Formula & Method & Barrier height Φ$_{Bn}$ [eV] \\
\hline
Ga (010) on top of B-type pentoxide-type Nb$_2$O$_5$ (111) & ML-r²SCAN+rVV10 with HSE06 band edges & 0.40 \\